These calculated values have been blurred a little, so none is exact.

In approximate HSE06, the energy of an interstitial in bulk Si relative to the main interface site associated with Cu as an interstitial at the interface of Si0.5Ge0.5 on Si(001) (1.69×10¹⁴ per cm²) (remark: another sort of site lies lower; the alloy is an ordered stand-in) is -0.02 eV.
As for V$_{Au}$-mediated Co$_{Au}$ diffusion in fcc gold (#225), the binding energy between a solute atom and a vacancy (positive if favourable) with approximate r²SCAN comes out at about 0.04 eV.
Turning to the Sc$_{3}$In–CdTe(001) interface (remark: this method failed its lab check), the approximate r2SCAN with HSE06 band edges Schottky barrier Φ$_{n}$ amounts to about 0.13 eV.
For diffusion of interstitial silicon in wurtzite aluminium nitride (#186, q=+4) (remark: r2SCAN's barrier changed by +0.40 eV from the smaller supercell to the larger, so it may not be converged in the cell's size), the approximate HSE06 energy barrier for migration within the (0 0 1) plane is about 2.84 eV.
Going by approximate r²SCAN, the relative energy of the most stable configuration found at 4.43 Å separation (q = -1, closest pair set to zero) for C on O's site next to Ta on Hf's site in HfZrO4 (Pc, an ordered alloy) should be 0.83 eV.
